Estimates, from a fitted model

For F$_{2}$NbO$_{2}$Rb, the room-temperature ML-estimated enthalpy of formation ΔH_f is -2.98 eV/atom.

For LaAs2Pd, the room-temperature ML-estimated linear thermal expansion coefficient is 21.1 ppm/°C.

For Sr(CAs)2, the room-temperature ML-estimated highest phonon frequency is 1467 cm⁻¹.

For ClCo$_{2}$, the room-temperature ML-estimated enthalpy of formation ΔH_f is -0.38 eV/atom.

For H$_{3}$Sc, the room-temperature ML-estimated room-temperature thermal conductivity is 0.13 W/(cm K).

For Bi$_{2}$HgS$_{6}$Ti, the room-temperature ML-estimated Debye temperature is 194 kelvin.

For Cu$_{2.07}$Zn$_{1.06}$Ge$_{0.86}$As$_{0.001}$Si$_{0.099}$Se$_{4}$, the room-temperature ML-estimated band gap is 1.4 eV.

For Al$_{0.89}$Ga$_{0.11}$N, the room-temperature ML-estimated band gap is 5.9 eV.